Values estimated by a neural network for known or invented materials (not first-principles results).

formula  symmetry  functional  states at Fermi level [per eV per atom]
Sr₂Au₃Ga₄Sb  P4/mmm  ML-DFT (r2SCAN)  0.342